{"compound": "AcIn2", "space_group": "Fm-3m", "system": "(111) surface", "method": "ML-DFT-r2SCAN", "workfunction [eV]": 3.34}
{"compound": "Cd1 Te2 Zn1", "space_group": "P-4m2", "system": "Al substitutional on Cd", "method": "ML-DFT-HSE06", "remark": "further charges may be stable", "(1+/0) defect level above the top of the valence band [eV]": 1.83}
{"compound": "As1 Au4 Ca14 Sb9", "space_group": "P-1", "method": "ML-r2SCAN and r2SCAN+rVV10", "electronic part of the relative permittivity (εel)": 12.1}
{"compound": "amorphous Te0.45Se0.28Ge0.27", "method": "ML-DFT-HSE06", "remark": "a learned potential made the glass", "predicted Eg excluding tail states [eV]": 1.55}